ML-r2SCAN meta-GGA predicts that Ta7Mn15Ga35Mo3 [I4/mmm] has an imaginary part of the interband dielectric function at 2 eV of 25.4.

ML-r2SCAN meta-GGA gives Ti6NGa [R-3m] an imaginary part of the interband dielectric function at 2 eV of 23.4.

ML-r2SCAN meta-GGA gives MgPt5Al2 [Pbam] an imaginary part of the interband dielectric function at 2 eV of 33.1.

ML-r2SCAN meta-GGA gives CuOsIn4 [P4/mmm] an imaginary part of the interband dielectric function at 2 eV of 14.4.

ML-r2SCAN meta-GGA gives BaTbAg4Sn6W6 [P6/mmm] an imaginary part of the interband dielectric function at 2 eV of 19.9.

ML-r2SCAN meta-GGA gives Ni4Pd5Pt2 [C2/m] an imaginary part of the interband dielectric function at 2 eV of 20.6.

ML-r2SCAN meta-GGA predicts that CaAuInGa [P4/mbm] has an imaginary part of the interband dielectric function at 2 eV of 18.9.

ML-r2SCAN meta-GGA gives PuNi2 [Fd-3m] an imaginary part of the interband dielectric function at 2 eV of 27.6.

ML-r2SCAN meta-GGA gives Mn6SeN [R32] an imaginary part of the interband dielectric function at 2 eV of 17.2.

ML-r2SCAN meta-GGA predicts that CuTa4S8 [C2/m] has an imaginary part of the interband dielectric function at 2 eV of 2.99.

ML-r2SCAN meta-GGA gives Mg6Co5 [Pmma] an imaginary part of the interband dielectric function at 2 eV of 18.4.

ML-r2SCAN meta-GGA gives MgV6Cu6Ge8 [Pmmm] an imaginary part of the interband dielectric function at 2 eV of 20.6.

ML-r2SCAN meta-GGA gives Zr3Sc2Al5Cu5 [Cmce] an imaginary part of the interband dielectric function at 2 eV of 18.5.

ML-r2SCAN meta-GGA predicts that GdRuGe [Pnma] has an imaginary part of the interband dielectric function at 2 eV of 17.6.

ML-r2SCAN meta-GGA gives CsRh2Se2 [I4/mmm] an imaginary part of the interband dielectric function at 2 eV of 9.5.

ML-r2SCAN meta-GGA gives CaSc2Ni3 [P4/mmm] an imaginary part of the interband dielectric function at 2 eV of 8.0.

ML-r2SCAN meta-GGA predicts that SiMo [P4/nmm] has an imaginary part of the interband dielectric function at 2 eV of 21.6.

ML-r2SCAN meta-GGA gives Y2Pt8B [Fd-3m] an imaginary part of the interband dielectric function at 2 eV of 26.2.

ML-r2SCAN meta-GGA gives Ti5RuPd4 [P4/mmm] an imaginary part of the interband dielectric function at 2 eV of 14.5.

ML-r2SCAN+rVV10 gives Y2Ni7Ag2GeSb6 [Pmmm] an imaginary part of the interband dielectric function at 2 eV of 15.7.

ML-r2SCAN meta-GGA predicts that CaAu4Cu4 [P4_2/nmc] has an imaginary part of the interband dielectric function at 2 eV of 11.0.

ML-r2SCAN meta-GGA predicts that Sc8Al35InAgRh14 [I4mm] has an imaginary part of the interband dielectric function at 2 eV of 19.0.

ML-r2SCAN meta-GGA gives Eu5Ge3 [I4/mcm] an imaginary part of the interband dielectric function at 2 eV of 13.5.

ML-r2SCAN meta-GGA gives SrCu3Sc3 [Pmmn] an imaginary part of the interband dielectric function at 2 eV of 12.3.